compound & method & remark & Young contact angle θ$_{Y}$ [deg] \\
\hline
Zn(0001) on Cu2O(111) (cuprite structure) & ML-r2SCAN+rVV10 & this method failed a lab check & 13 \\